Surrogate-model predictions

With ML-estimated HSE06, we obtain for C at a site normally held by Zr paired with a vacancy left by a missing Zr atom at nearest-neighbour distance in monoclinic ZrO2 a pair binding energy for a Fermi level at the host's own trapped hole's level of 0.6 eV.

Calculations on a nearest-neighbor pair of a Ni_i interstitial and Ca substituting for Hf in monoclinic HfO2 with estimated HSE06 yield a binding energy of the -1 complex of 0.97 eV.

Calculations on a complex of substitutional C on the Ga sublattice and Ge at a Ga site in monoclinic Ga2O3 with surrogate HSE06 yield a binding energy with pair and constituents neutral of 0.46 eV.

With surrogate HSE06, we obtain for the nearest-neighbour configuration of substitutional Sb on the Zr site and one F atom in place of a host O atom in HfZrO4 (space group Pc) (an ordered alloy) a fixed-charge binding energy (q = -3) of 0.96 eV.

With surrogate HSE06, we obtain for the first-neighbour pair formed by In occupying one Mg site and the P-on-O substitution in rock-salt MgO a binding energy of the +4 complex of -1.13 eV.

Calculations on Ga on the W sublattice and an interstitial Fe atom side by side in bulk 2H-WSe2 with ML-estimated HSE06 yield a binding energy with pair and constituents neutral of 2.75 eV.

Calculations on the 1NN complex of Zn at a site normally held by Al with an interstitial N atom in α-Al2O3 with ML-predicted HSE06 (remark: shallow levels aren't counted) yield a ε(-1/-2) above the valence band maximum of 4.23 eV.

With ML-predicted HSE06, we obtain for the V_P-K_i pair in zinc-blende InP (remark: shallow levels aren't counted) a thermodynamic +2/0 level above the valence band of 0.79 eV.